## TiTa2Nb2 [P3]
ML-r2SCAN meta-GGA results
plasma frequency: 4.7 eV

## Nb3Ag5 [P21/m]
ML-r2SCAN meta-GGA results
plasma frequency: 4.0 eV

## La5Y5NiAgRh2N2 [P21/m]
ML-r2SCAN meta-GGA results
plasma frequency: 2.0 eV

## tetragonal MgMn<sub>2</sub>Zn<sub>19</sub>Ga<sub>6</sub>Co<sub>5</sub> [P4/mmm]
ML-r2SCAN meta-GGA results
plasma frequency: 3.2 eV